Rough figures, taken from calculations and perturbed at random

compound; symmetry; case; method; remark; (3+/+) CTL above the VBM [eV]
zincblende zinc(II) selenide; F-43m; Cl on the Se site paired with a missing Se atom; approximate DFT-HSE06; the host may rearrange around Cl_Se–v_Se(+1); 1.31